Estimated by a model fitted to DFT

ML-estimated HSE06 run on zinc-blende GaAs, B_Ga-Cr_i complex (remark: shallow levels aren't counted) finished: depth of the +2/+1 level below the CBM = 1.25 eV
ML-HSE06 run on monoclinic ZrO2 [P21/c], Nb_Zr-P_O complex (remark: shallow levels aren't counted) finished: +6/+4 thermodynamic level below the CBM = 3.21 eV
estimated HSE06 hybrid DFT run on α-quartz SiO2 [P3221], Cd on Si's site next to interstitial vanadium (V, which isn't a vacancy) (remark: shallow levels aren't counted) finished: (1+/2+) double donor level below the conduction band = 7.43 eV
surrogate HSE06 run on bixbyite Y2O3, Al at an Y site paired with Mo replacing an Y atom (remark: shallow levels aren't counted) finished: charge transition level (-1/-2) below the conduction band minimum = 0.38 eV
estimated HSE06 run on C [Fd-3m], first-neighbour pair formed by S at a site normally held by C and one Li atom in an interstitial position (remark: shallow levels aren't counted) finished: CBM-referenced depth of ε(+1/0) = 1.71 eV
ML-HSE06 run on rhombohedral LaAlO3, cobalt atom at an interstitial site beside an aluminum atom occupying a lanthanum site (remark: shallow levels aren't counted) finished: charge transition level (0/-1) below the conduction band minimum = 0.74 eV
ML-predicted HSE06 run on InGaZnO4 [P2/m], Cd occupying one Ga site next to a vacancy left by a missing Ga atom, an ordered alloy (remark: shallow levels aren't counted) finished: energy of the +1/0 transition below the conduction band bottom = 2.46 eV
surrogate HSE06 run on bulk hexagonal BN, Sn on the B sublattice adjacent to Al substituting for B (remark: shallow levels aren't counted) finished: ε(-1/-2) measured down from the conduction band edge = 0.09 eV
ML-predicted HSE06 run on wurtzite AlN, first-neighbour pair formed by substitutional Se on the N site and Ta at a site normally held by Al (remark: shallow levels aren't counted) finished: distance of the +1/0 level below the conduction band = 0.88 eV
ML-HSE06 run on zinc-blende GaSb, nearest-neighbour pair of the Sn-on-Ga substitution and a vacancy on the Sb sublattice (remark: shallow levels aren't counted) finished: energy of the 0/-1 transition below the conduction band bottom = 0.19 eV
estimated HSE06 run on wurtzite GaN, Hf_Ga substitution next to Re in place of one Ga atom (remark: shallow levels aren't counted) finished: distance of the +1/0 level below the conduction band = 0.66 eV
surrogate HSE06 run on fluorite CaF2, complex of zirconium on the calcium site and a chromium atom at an interstitial site (remark: shallow levels aren't counted) finished: -2/-3 level below the conduction band minimum = 0.06 eV
ML-HSE06 run on zircon (ZrSiO4), one C atom in an interstitial position as a nearest neighbour of Ti occupying one Si site (remark: shallow levels aren't counted) finished: +4/+2 transition level relative to the CBM (downward) = 3.92 eV
surrogate HSE06 run on hafnon, HfSiO4, Cu on Si's site next to Si on Hf's site (remark: shallow levels aren't counted) finished: energy of the -1/-2 transition below the conduction band bottom = 4.91 eV
estimated HSE06 run on HfZrO4 [Pc], interstitial Cr atom adjacent to the Ag-on-Hf substitution, an ordered alloy (remark: shallow levels aren't counted) finished: energy of the -3/-4 transition below the conduction band bottom = 0.3 eV
ML-HSE06 run on zinc-blende ZnSe, Ti at a Zn site beside substitutional Sc on the Zn sublattice (remark: shallow levels aren't counted) finished: +2/+1 level below the conduction band minimum = 1.2 eV